Crystal & Symmetry & Case & Functional & Remark & Transition level ε(1+/0) measured from the VBM [eV] \\
\hline
C8H20N2O4 & P1 & O vacancy & ML-HSE06 & further charges may be stable & 2.05 \\